1. monoclinic Sb3 Ta7 (space group C2/m, no. 12): ML-r2SCAN cohesive energy with spin-orbit coupling 6.12 eV/atom